# Neural-network predictions for real and hypothetical materials (not simulated directly)

## ZrCd₈Sn₃Ge₄P₁₆ in I4̄, tetragonal, temperature: 300
ML-r²SCAN results
direction-averaged phonon thermal conductivity of the isotopically pure crystal at 300 K from the Boltzmann transport equation with r2SCAN: 9.7 W/(m·K)

## lanthanum iridium selenide La₄IrSe₃ in Cmmm, orthorhombic
ML-r2SCAN+rVV10 results
Drude plasma frequency: 2.38 eV

## junction between InGaP (56.25% In) and In₀.₅Al₀.₅As₀.₉₃₇₅Sb₀.₀₆₂₅ on GaAs(001)
ML-HSE06 with spin–orbit coupling results
remark: this method failed a lab check
conduction-band offset (In₀.₅Al₀.₅As₀.₉₃₇₅Sb₀.₀₆₂₅ minus In₀.₅₆₂₅Ga₀.₄₃₇₅P): -0.04 eV

## Cr3Si on Ga2AsSb(001)
ML-r²SCAN results
interface energy: 2.00 J/m2

## rubidium thallium chromium chloride Rb₃TlCr₄Cl₁₃ in P2₁/m, monoclinic
ML-HSE06 results
predicted VBM–CBM gap: 0.25 eV

## thallium molybdenum oxide TlMoO₄ in P3̄m1, trigonal
ML-r²SCAN results
bulk modulus: 26.0 GPa

## barium manganese iron fluoride BaMnFeF₇ in Cc, monoclinic
ML-HSE06 results
electronic dielectric constant: 2.49

## SrAl2Br8 in C2/m
ML-r2SCAN+rVV10 results
conduction-band effective mass: 0.44 mₑ

## Pd3Sn on InGaAs2(110)
ML-r²SCAN results
interface energy: 0.50 J/m2

## F-43m SiGe(110) on P21/m In6S7(100)
ML-r2SCAN+rVV10 with HSE06 band edges results
valence-band offset (SiGe minus In₆S₇): 0.13 eV

## Er on c-BN(001)
ML-r²SCAN results
interface energy: 0.73 J/m2

## amorphous Si₀.₇₂Al₀.₁₆P₀.₁₂O₁.₉₈
ML-r2SCAN with HSE06's shift results
remark: a learned potential made the glass; this method failed a lab check
predicted optical gap E_opt from Tauc extrapolation: 7.35 eV

## yttrium indium sulfide YIn₃S₄ in Cmme, orthorhombic, (001) face
ML-RPBE results
energy of hydrogen adsorption with the revised Perdew–Burke–Ernzerhof (RPBE) functional: 0.77 eV

## Tl(0001)/ZnF₂(110)
ML-r2SCAN+rVV10 with HSE06 band edges results
Schottky barrier Φn: 0.62 eV

## Al₂O₃/V₃Pt interface
ML-r²SCAN results
remark: a learned potential made the glass; this method failed a lab check
effective work function (EWF): 4.19 eV

## InSe in Pmn21, (010) surface
ML-r2SCAN+rVV10 results
IP: 5.90 eV